Rough figures, taken from calculations and perturbed at random.

The predicted E_CBM - E(+/0) for a vacancy of La next to interstitial H in hexagonal La2O3 (P-3m1) (remark: the host may rearrange around v_La–H_i(+1); the host may rearrange around v_La–H_i(0)), using approximate HSE06, is about 4.85 eV.
If you need the valence band discontinuity ΔE_v (positive if higher in the bottom layer) for HfSeS on ZrSSe (remark: this method failed a lab check: barrier for holes), approximate r2SCAN+rVV10 with HSE06 band edges gives about -0.26 eV.
In the case of iron interstitial migration in orthorhombic yttrium fluoride (Pnma, orthorhombic, q=0, unpaired electrons: 2) (remark: The lowest form's or the saddle's largest moves, in the smaller cell and then in HSE06, add up to over 0.8 Å, so HSE06's value is less sure), the migration barrier E_m in the [0 1 0] direction from approximate r²SCAN is 0.91 eV.
The approximate r2SCAN (VASP, on a learned potential's structure, cutoff ev: 450, mesh ang: 32, semicore: True) segregation energy normalised per defect for a Σ3(112) grain boundary in W with Si for its roomy atom is about 0.24 eV.
